Estimates for ideal, clean interfaces

SrTiO3 (100) (Pm-3m) on a NaYS2 (10-14) (R-3m) substrate
functional: ML-r²SCAN+rVV10
work of separation: 1.77 J/m2